Machine-learning estimates, not calculations

surrogate HSE06 run on wurtzite AlN (P63mc), Mg on Al's site next to Re on Al's site finished: binding energy, neutral complex from neutral partners = 3.29 eV
ML-estimated HSE06 run on tungstenite (WS2) (P63/mmc), Se on the S site beside As substituting for S (remark: shallow levels aren't counted) finished: position of the 0/-1 level above the VBM = 0.28 eV
estimated HSE06 run on bixbyite In2O3 (Ia-3), interstitial Fe with the S_O substitutional defect as its nearest neighbour (remark: shallow levels aren't counted) finished: energy of the +4/+2 transition above the valence band top = 1.01 eV
estimated HSE06 run on cubic BN, interstitial F atom paired with substitutional Fe on the B site at nearest-neighbour distance finished: complex binding energy, Fe_B(-1) + F_i(-1) → Fe_B–F_i(-2) = 0.35 eV